Estimates for ideal, clean interfaces

Al3Sc(111)/BaF2(110) interface by ML-estimated r²SCAN+rVV10 (remark: this method failed a lab check: a work of adhesion's change between two substrates) -> work of interfacial separation per unit area 0.57 J/m2
P63/mcm Ti5Si3(10-10)/P6/mmm ZrB2(10-11) by ML-estimated r²SCAN+rVV10 -> interface separation energy 4.1 J/m2
Pm-3m FeRh(110)/Pm-3m ZrRu(110) by ML-estimated r²SCAN+rVV10 -> interface separation energy 3.96 J/m2
Pm-3m HfIr3(100)/R-3c LaCuO3(01-12) by ML-estimated r²SCAN+rVV10 -> interface separation energy 6.21 J/m2
Fe(110)/C49-structured TiSi2(111) interface by ML-estimated r²SCAN+rVV10 (remark: this method has passed no lab check, and failed one on pairs that react) -> work of interfacial separation per unit area 4 J/m2
Fd-3m YNi2(100)/Pbam Y4C5(110) by ML-estimated r²SCAN+rVV10 -> interface separation energy 2.55 J/m2
P6/mmm MgB2(10-11)/R-3m KNdTe2(0001) by ML-estimated r²SCAN+rVV10 (remark: this method failed a lab check: work of separation) -> interface separation energy 0.34 J/m2
P-3m1 NiTe2(0001) on Pm-3m TbMg(100) by ML-estimated r²SCAN+rVV10 -> interface separation energy 2.66 J/m2
Fm-3m Au(111)/Pm-3m ThRh3(100) by ML-estimated r²SCAN+rVV10 -> interface separation energy 3.18 J/m2
Fm-3m TiC(100)/I-4 Cu2ZnGeTe4(001) by ML-estimated r²SCAN+rVV10 (remark: this method failed a lab check: work of separation) -> interface separation energy 1.16 J/m2
Cmcm TiSi2(021) on Fm-3m ScB12(110) by ML-estimated r²SCAN+rVV10 -> interface separation energy 2.92 J/m2
Fm-3m NiSi2(111)/Fd-3m LaNi2(111) by ML-estimated r²SCAN+rVV10 -> interface separation energy 2.9 J/m2
Ibam Ba2ZnAs2(010)/Pnma Ca3SiO(001) by ML-estimated r²SCAN+rVV10 -> interface separation energy 0.8 J/m2
P63/mcm Ti5Si3(0001)/R-3c NdAlO3(01-12) by ML-estimated r²SCAN+rVV10 (remark: this method failed a lab check: work of separation) -> interface separation energy 2.14 J/m2
Pm-3m K3OI(100)/P-3m1 Er2O2Se(01-11) by ML-estimated r²SCAN+rVV10 -> interface separation energy 0.72 J/m2
I41/amd Mo2N(001) on Pnma TiB(101) by ML-estimated r²SCAN+rVV10 -> interface separation energy 4.29 J/m2
R-3m GeSb2Te4(0001)/P212121 BaGeO3(001) by ML-estimated r²SCAN+rVV10 -> interface separation energy 0.28 J/m2
C2/m AlNbO4(001)/Fm-3m NaCl(100) by ML-estimated r²SCAN+rVV10 -> interface separation energy 0.34 J/m2
P42/mnm V8N(110)/P4/nmm TaMoN(001) by ML-estimated r²SCAN+rVV10 -> interface separation energy 3.85 J/m2
F-43m BeTe(111)B on P-3m1 Li2CeP2(0001) by ML-estimated r²SCAN+rVV10 -> interface separation energy 0.91 J/m2
Cmcm SrSn(010)/P212121 GeF2(101) by ML-estimated r²SCAN+rVV10 (remark: this method failed a lab check: work of separation) -> interface separation energy 0.9 J/m2
I4/mcm V5Si3(100)/Fm-3m LaSb(100) by ML-estimated r²SCAN+rVV10 -> interface separation energy 2.52 J/m2
Ba(110)/anatase-structured TiO2(101) interface by ML-estimated r²SCAN+rVV10 (remark: this method failed a lab check: a work of adhesion's change between two substrates) -> work of interfacial separation per unit area 1.79 J/m2
C2/m TiO(001)/Fm-3m Ag(100) by ML-estimated r²SCAN+rVV10 -> interface separation energy 1.7 J/m2